Surrogate-model predictions for materials that may not exist (not simulated directly)

formula & space group & case & theory & remark & result \\
\hline
Co$_6$C$_{13}$O$_{12}$S$_2$ & Cc & S-site vacancy (V$_{\mathrm{S}}$), at the chemical potential limit most favorable to the defect & ML-r2SCAN with HSE06 band edges & further charges may be stable & defect formation energy E^f for a mid-gap Fermi level 2.25 eV \\
Ag$_2$Ni$_2$Si$_2$O$_7$ & P6$_3$/mcm & (10-11) slab & ML-r2SCAN+U & - & valence band maximum below the vacuum level 5.49 eV \\
SrCdZnSb$_2$ & P3m1 & (11-20) slab & ML-BEEF-vdW, on RPBE's structures & - & H adsorption energy (BEEF-vdW) 0.49 eV \\
largely disordered TaY on amorphous Al2O3 & - & - & ML-r2SCAN & a learned potential made the glass & ideal work of separation with unrelaxed surfaces 4.37 J/m^2 \\
Zr$_{18.4}$Sr$_{15.9}$Zn$_{6.5}$O$_{59.2}$ glass & - & - & ML-r2SCAN+rVV10 & a learned potential made the glass & ΔE$_f$ -3.25 eV atom⁻¹ \\
Nb$_{23.3}$Ga$_{4.9}$La$_{2.5}$O$_{69.3}$ glass & - & - & ML-r2SCAN+rVV10 & a learned potential made the glass & ΔE$_f$ -2.82 eV atom⁻¹ \\
GeSb2Se4 & R-3m & (10-110) surface, from the bulk band edges & ML-r2SCAN+rVV10 & - & valence band maximum below the vacuum level 4.60 eV \\
GaGeB4 & P6/mmm & (10-10) surface & ML-r2SCAN & - & OH adsorption energy using the regularized-restored SCAN (r²SCAN) functional -0.98 eV \\
AgCu$_3$B$_4$ & P6$_3$/m & neutral B-site vacancy (V$_{\mathrm{B}}$), B-rich growth conditions & ML-r2SCAN & - & defect formation enthalpy ΔH$_f$ 0.60 eV \\
1L PtSe$_2$ supported on Ni (111) & - & - & ML-r2SCAN+rVV10 & - & work of separation without relaxation 1.63 J/m^2 \\
ScMoAl & Imma & (011) slab & ML-r2SCAN & - & surface energy 1.89 J/m^2 \\
CsBaBi & P4/nmm & - & ML-HSE06 & - & estimated band gap E$_g$ 1.17 eV \\
In$_{0.375}$Ga$_{0.625}$N/Al$_{0.4375}$Ga$_{0.5625}$N interface, (0001) orientation, at the in-plane lattice constant of GaN & - & - & ML-HSE06 with spin–orbit coupling & this method failed a lab check & hole barrier from In$_{0.375}$Ga$_{0.625}$N into Al$_{0.4375}$Ga$_{0.5625}$N 0.70 eV \\
Ti$_2$Fe & Fd-3m & Fe–Ti antisite pair, charge: 0 & ML-r2SCAN & - & energy cost of swapping two nearby atoms 0.95 eV \\
Zn (0001) grown on HoMg (110) & - & - & ML-r2SCAN+rVV10 & this method failed a lab check & work of separation per unit area 2.20 J/m^2 \\
gallium-tellurium-selenium glass (7 at.% Ga, 61 at.% Te and 32 at.% Se) & - & - & an ML model of a learned potential & - & dens. 5.33 g/cc \\
Ge$_3$Ni$_2$Al & P-3m1 & (0001) slab & ML-r2SCAN & - & work function φ 4.74 eV \\
barium-antimony-selenium glass (20 at.% Ba, 15 at.% Sb and 65 at.% Se) & - & - & ML-r2SCAN+rVV10 & a learned potential made the glass & ΔE$_f$ -0.71 eV atom⁻¹ \\
Pd in Al at 900 K & - & - & ML-r2SCAN & - & grain boundary segregation free energy -0.36 eV \\
ScNb$_4$O$_5$F & I-42m & - & ML-r2SCAN & - & modulus of rigidity 100 GPa \\
Lu2In3P5 & P3m1 & - & ML-r2SCAN+rVV10 & - & bare plasma frequency ω$_{pl}$ 1.33 eV \\
La$_3$SnO$_6$ & R-3 & Ni interstitial (Ni$_{\mathrm{i}}$) & an ML model of the study of a defect (r2SCAN, against HSE06's band edges) & further charges may be stable & defect formation energy at mid-gap under the most favorable growth conditions 1.50 eV \\
W$_{21.6}$Al$_{5.4}$O$_{73}$ glass & - & - & ML-r2SCAN & a learned potential made the glass & static dielectric constant ε$_0$ 8.7 \\
Ta$_{16.4}$Al$_{9.7}$Zr$_{6.1}$O$_{67.8}$ glass & - & - & ML-r2SCAN+rVV10 & a learned potential made the glass & Young's modulus E 110 GPa \\